Surrogate-model predictions

Calculations on a film of Co₂MnSi(111) on SrMg(111) with surrogate r2SCAN+rVV10 yield a work of separation of 2.73 J/m². Calculations on a film of VN(100) on ZrRu(100) with surrogate r2SCAN+rVV10 yield a work of separation of 3.43 J/m². Calculations on a film of Co₂FeAl(110) on Fe₃Al₂Si₄(010) with surrogate r2SCAN+rVV10 yield a work of separation of 3.37 J/m². With surrogate r2SCAN+rVV10, we obtain for a film of TaB₂(101̄1) on Ta₂AlC(0001) a work of separation of 4.89 J/m². With surrogate r2SCAN+rVV10, we obtain for a TiAl(101) coating on ruthenium diboride-structured OsB₂(110) (remark: this method has passed no lab check, and failed one on pairs that react) a work of separation of 4.27 J/m². With surrogate r2SCAN+rVV10, we obtain for a film of Fe₃O₄(100) on SrNbO₃(010) a work of separation of 2.74 J/m². Calculations on a film of Co₂Si(101) on ZrB₂(112̄0) with surrogate r2SCAN+rVV10 yield a work of separation of 4.99 J/m². Calculations on P4/nmm LaSF(101) on Pna21 ZnCl2(010) with surrogate r2SCAN+rVV10 yield a work of separation of 0.7 J/m². With surrogate r2SCAN+rVV10, we obtain for a film of HfMo₂(111) on RbF(100) (remark: this method failed a lab check: work of separation) a work of separation of 1.13 J/m². With surrogate r2SCAN+rVV10, we obtain for a film of Tl(0001) on Ti(101̄0) a work of separation of 2.19 J/m². Calculations on a film of Ta₃B₂(100) on YSe(100) with surrogate r2SCAN+rVV10 yield a work of separation of 1.95 J/m². Calculations on a film of rock-salt NbN(100) on cubic La(111) with surrogate r2SCAN+rVV10 yield a work of separation of 2.4 J/m².